Estimates from a network trained on simulations for real and hypothetical materials:

We ran ML-r2SCAN+rVV10 on Co2CuS3 in R3m and found that its magnetisation is 0.01 T.